A fitted model's guesses for materials that may not exist:

compound  method  remark  result
Ba0.5Pb0.5Zr0.25Ti0.75O3/NaSbO3 on a (001) SrSnO3 substrate  an ML model of a dielectric-dependent hybrid+SOC  this method failed a lab check  Ev(Ba0.5Pb0.5Zr0.25Ti0.75O3) - Ev(NaSbO3) 1.22 eV
β-AlGaO3/β-AlIn0.25Ga0.75O3 on β-AlGaO3(010)  an ML model of a dielectric-dependent hybrid+SOC  this method failed a lab check  Ev(β-AlGaO3) - Ev(β-AlIn0.25Ga0.75O3) 0.05 eV
KTaO3/K0.5Ag0.5Ta0.75Sb0.25O3 on a (001) K0.5Ag0.5Ta0.75Sb0.25O3 substrate  an ML model of a dielectric-dependent hybrid+SOC  this method failed a lab check  Ev(KTaO3) - Ev(K0.5Ag0.5Ta0.75Sb0.25O3) -0.10 eV
β-(Al0.25Ga0.75)2O3/β-Al0.5In0.25Ga1.25O3 on a (010) β-Al0.75Ga1.25O3 substrate  an ML model of a dielectric-dependent hybrid+SOC  this method failed a lab check  Ev(β-Al0.5Ga1.5O3) - Ev(β-Al0.5In0.25Ga1.25O3) -0.07 eV
Ba0.5Pb0.5TiO3/BiGa0.25Sc0.75O3 on KNbO3(001)  an ML model of a dielectric-dependent hybrid+SOC  this method failed a lab check  Ev(Ba0.5Pb0.5TiO3) - Ev(BiGa0.25Sc0.75O3) -0.11 eV
BiLuO3/Ba0.5Sr0.5Zr0.75Sn0.25O3 on a (001) Ba0.5Ca0.5HfO3 substrate  an ML model of a dielectric-dependent hybrid+SOC  this method failed a lab check  Ev(BiLuO3) - Ev(Ba0.5Sr0.5Zr0.75Sn0.25O3) 1.41 eV
SrSn0.5Ti0.5O3/Ba0.5Pb0.5SnO3 on a (001) SrTiO3 substrate  an ML model of a dielectric-dependent hybrid+SOC  this method failed a lab check  Ev(SrSn0.5Ti0.5O3) - Ev(Ba0.5Pb0.5SnO3) -0.55 eV
K0.5Na0.5SbO3/Ba0.5Ca0.5TiO3 on a (001) KNbO3 substrate  an ML model of a dielectric-dependent hybrid+SOC  this method failed a lab check  Ev(K0.5Na0.5SbO3) - Ev(Ba0.5Ca0.5TiO3) -0.70 eV
β-(In0.25Ga0.75)2O3/β-Ga2O3 on a (−201) β-In0.25Ga1.75O3 substrate  an ML model of a dielectric-dependent hybrid+SOC  this method failed a lab check  Ev(β-In0.5Ga1.5O3) - Ev(β-Ga2O3) 0.20 eV
KTa0.25Sb0.75O3/YScO3 on a (001) KSbO3 substrate  an ML model of a dielectric-dependent hybrid+SOC  this method failed a lab check  Ev(KTa0.25Sb0.75O3) - Ev(YScO3) -0.57 eV
K0.5Ag0.5Ta0.5Nb0.5O3/Y0.5Bi0.5GaO3 on a (001) NdGaO3 substrate  an ML model of a dielectric-dependent hybrid+SOC  this method failed a lab check  Ev(K0.5Ag0.5Ta0.5Nb0.5O3) - Ev(Y0.5Bi0.5GaO3) -0.54 eV
β-AlGaO3/β-Al0.25In0.25Ga1.5O3 on β-AlGaO3(010)  an ML model of a dielectric-dependent hybrid+SOC  this method failed a lab check  Ev(β-AlGaO3) - Ev(β-Al0.25In0.25Ga1.5O3) -0.07 eV
β-(Al0.375Ga0.625)2O3/β-Al0.5In0.25Ga1.25O3 on a (010) β-Al1.25In0.5Ga0.25O3 substrate  an ML model of a dielectric-dependent hybrid+SOC  this method failed a lab check  Ev(β-Al0.75Ga1.25O3) - Ev(β-Al0.5In0.25Ga1.25O3) -0.07 eV
LaGa0.5Lu0.5O3/Ba0.5Sr0.5ZrO3 on a (001) LaLuO3 substrate  an ML model of a dielectric-dependent hybrid+SOC  this method failed a lab check  Ev(LaGa0.5Lu0.5O3) - Ev(Ba0.5Sr0.5ZrO3) 0.64 eV
Y0.5Bi0.5Al0.5Lu0.5O3/NaNbO3 on a (001) SrTiO3 substrate  an ML model of a dielectric-dependent hybrid+SOC  this method failed a lab check  Ev(Y0.5Bi0.5Al0.5Lu0.5O3) - Ev(NaNbO3) 1.15 eV
BaSnO3/BiAl0.5Lu0.5O3 on a (001) Ba0.5Pb0.5Zr0.5Sn0.5O3 substrate  an ML model of a dielectric-dependent hybrid+SOC  this method failed a lab check  Ev(BaSnO3) - Ev(BiAl0.5Lu0.5O3) -0.97 eV
Ba0.5Sr0.5HfO3/KNbO3 on a (001) PbSnO3 substrate  an ML model of a dielectric-dependent hybrid+SOC  this method failed a lab check  Ev(Ba0.5Sr0.5HfO3) - Ev(KNbO3) -0.60 eV
PbZrO3/AgTaO3 on Ba0.5Ca0.5TiO3(001)  an ML model of a dielectric-dependent hybrid+SOC  this method failed a lab check  Ev(PbZrO3) - Ev(AgTaO3) 0.33 eV
CaTiO3/SrHf0.5Ti0.5O3 on a (001) K0.5Ag0.5Ta0.5Nb0.5O3 substrate  an ML model of a dielectric-dependent hybrid+SOC  this method failed a lab check  Ev(CaTiO3) - Ev(SrHf0.5Ti0.5O3) 0.35 eV
LaScO3/KTaO3 on PbSnO3(001)  an ML model of a dielectric-dependent hybrid+SOC  this method failed a lab check  Ev(LaScO3) - Ev(KTaO3) -0.14 eV
PbHf0.25Ti0.75O3/Ba0.5Pb0.5TiO3 on LSAT(001)  an ML model of a dielectric-dependent hybrid+SOC  this method failed a lab check  Ev(PbHf0.25Ti0.75O3) - Ev(Ba0.5Pb0.5TiO3) 0.04 eV
β-Al1.25In0.25Ga0.5O3/β-(Al0.625Ga0.375)2O3 on a (−201) β-Al1.5Ga0.5O3 substrate  an ML model of a dielectric-dependent hybrid+SOC  this method failed a lab check  Ev(β-Al1.25In0.25Ga0.5O3) - Ev(β-Al1.25Ga0.75O3) 0.28 eV
SrZrO3/KTa0.75Nb0.25O3 on BaSn0.75Ge0.25O3(001)  an ML model of a dielectric-dependent hybrid+SOC  this method failed a lab check  Ev(SrZrO3) - Ev(KTa0.75Nb0.25O3) -0.48 eV
LaAl0.75Sc0.25O3/PbTiO3 on a (001) KNbO3 substrate  an ML model of a dielectric-dependent hybrid+SOC  this method failed a lab check  Ev(LaAl0.75Sc0.25O3) - Ev(PbTiO3) -1.11 eV
BaHf0.25Ti0.75O3/NaSbO3 on a (001) La0.5Y0.5AlO3 substrate  an ML model of a dielectric-dependent hybrid+SOC  this method failed a lab check  Ev(BaHf0.25Ti0.75O3) - Ev(NaSbO3) 1.15 eV
β-(In0.25Ga0.75)2O3/β-Al1.25In0.5Ga0.25O3 on a (010) β-Al0.75In0.25GaO3 substrate  an ML model of a dielectric-dependent hybrid+SOC  this method failed a lab check  Ev(β-In0.5Ga1.5O3) - Ev(β-Al1.25In0.5Ga0.25O3) 0.20 eV
SrSnO3/Ba0.5Ca0.5ZrO3 on K0.5Ag0.5NbO3(001)  an ML model of a dielectric-dependent hybrid+SOC  this method failed a lab check  Ev(SrSnO3) - Ev(Ba0.5Ca0.5ZrO3) -0.29 eV
PbHf0.75Ge0.25O3/PbTi0.5Ge0.5O3 on a (001) YInO3 substrate  an ML model of a dielectric-dependent hybrid+SOC  this method failed a lab check  Ev(PbHf0.75Ge0.25O3) - Ev(PbTi0.5Ge0.5O3) -0.14 eV
β-(In0.25Ga0.75)2O3/β-AlGaO3 on a (010) β-Al0.75In0.25GaO3 substrate  an ML model of a dielectric-dependent hybrid+SOC  this method failed a lab check  Ev(β-In0.5Ga1.5O3) - Ev(β-AlGaO3) 0.06 eV
SrTiO3/CaTiO3 on LaInO3(001)  an ML model of a dielectric-dependent hybrid+SOC  this method failed a lab check  Ev(SrTiO3) - Ev(CaTiO3) 0.20 eV
β-Al0.75In0.25GaO3/β-(Al0.625Ga0.375)2O3 on a (−201) β-Al0.75Ga1.25O3 substrate  an ML model of a dielectric-dependent hybrid+SOC  this method failed a lab check  Ev(β-Al0.75In0.25GaO3) - Ev(β-Al1.25Ga0.75O3) 0.42 eV
NaTaO3/Ba0.5Pb0.5Hf0.25Ti0.75O3 on SrTiO3(001)  an ML model of a dielectric-dependent hybrid+SOC  this method failed a lab check  Ev(NaTaO3) - Ev(Ba0.5Pb0.5Hf0.25Ti0.75O3) -1.20 eV